Estimates, from a fitted model

For each compound: ML-estimated band gap [eV]; ML-estimated formation enthalpy [eV atom⁻¹]
CoO₃: 1.42 -0.63
HgS0.98Se0.02: 1.43 -0.26
Ca₃Si₀.₃Ge₀.₇O: 0.82 -1.70
SnTl₂Li₂O₄: 2.89 -1.53
PbFeHo₂S₅: 1.09 -1.52
Cu₇GeClSe₅: 1.34 -0.30
Cu₂SrSiS₄: 3.05 -1.09
In₂FeSe₂.₄S₁.₆: 1.16 -0.64